Formula	Space group	Method	Remark	Highest phonon wavenumber at q = 0 (without LO–TO splitting) [cm^-1]
NaLaMn2O6	Fm-3m, No. 225	ML-r2SCAN+U	without LO-TO splitting	760